Values estimated by a neural network for materials that may not exist.

[ML-DFT-HSE06] Cr2O5 (dichromium pentoxide) (space group Cmcm): estimated band gap Eg = 3.01 eV
[ML-DFT-HSE06] Cu3TeSe4 (space group P-43m): estimated band gap Eg = 0.00 eV
[ML-DFT-HSE06] Mg2LiCsH6 (space group P-42m): estimated band gap Eg = 3.98 eV
[ML-DFT-HSE06] C4H2BrIN2 (space group Pnma): estimated band gap Eg = 3.82 eV
[ML-DFT-HSE06] PaCs2SbO6 (space group R-3): estimated band gap Eg = 4.80 eV
[ML-DD-r2SCANH with spin-orbit coupling] Zr3CaSr2O9 (space group Pmm2): estimated band gap Eg = 6.20 eV
[ML-DD-r2SCANH with spin-orbit coupling] Ni4GeO6 (space group I-42d): estimated band gap Eg = 4.12 eV
[ML-DFT-HSE06] Ba2AuGa7 (space group P-4m2): estimated band gap Eg = 0.00 eV
[ML-DFT-HSE06] Sc4MnSe7 (space group P2_1): estimated band gap Eg = 1.51 eV
[ML-DFT-HSE06] Mg2OS (space group Pnma): estimated band gap Eg = 4.20 eV
[ML-DFT-HSE06] PbAs2 (space group Pc): estimated band gap Eg = 0.18 eV
[ML-DFT-HSE06] CsBiMn4Te3 (space group Amm2): estimated band gap Eg = 1.65 eV
[ML-DFT-HSE06] TaAl5TeMo6O30 (space group P312): estimated band gap Eg = 3.63 eV
[ML-DFT-HSE06] HgBF4 (space group R-3m): estimated band gap Eg = 4.20 eV
[ML-DFT-HSE06] LiTlCrSbS6 (space group R3): estimated band gap Eg = 1.41 eV
[ML-DFT-HSE06] InTlF6 (space group P2_1/m): estimated band gap Eg = 4.18 eV
[ML-DFT-HSE06] TiCaAg2O4 (space group I-42m): estimated band gap Eg = 2.48 eV
[ML-DFT-HSE06] Bi2Cs2Sb2Se (space group C2/m): estimated band gap Eg = 0.55 eV
[ML-DFT-HSE06] Ti6AgO2 (space group Imma): estimated band gap Eg = 0.00 eV
[ML-DFT-HSE06] Pb3Ga10ZrO20 (space group C2/m): estimated band gap Eg = 4.35 eV
[ML-DFT-HSE06] MgNa2Br4 (space group Pnma): estimated band gap Eg = 5.47 eV
[ML-DFT-HSE06] La2Ni4AuSn3 (space group P-4m2): estimated band gap Eg = 0.00 eV
[ML-DFT-HSE06] Ti2Sr2F5 (space group C2/m): estimated band gap Eg = 0.71 eV
[ML-DFT-HSE06] Cu3Ba4O6F2 (space group I4/mmm): estimated band gap Eg = 1.94 eV